A fitted model's guesses for materials that may not exist:

[ML-r2SCAN] MnBeTe₂ (Pmc2₁, #26): magnitude of the hydrostatic piezoelectric coefficient dh = 0.67 pC/N
[ML-r2SCAN] La₂Au₇Fe (P4̄m2, #115): absorption cross section per unit volume of a small sphere in water from 400 to 700 nm = 23.1 μm²/μm³
[ML-r2SCAN] MnPd₃As₄ (I4̄2m, #121): energy gain of the FM state over the most stable alternative spin configuration = -4 meV per magnetic atom
[ML-r²SCAN+U] Ba₃CuO₄ (R3̄, #148), at 300 kelvin: heat-capacity-weighted anharmonic linewidth (% of frequency) = 3.52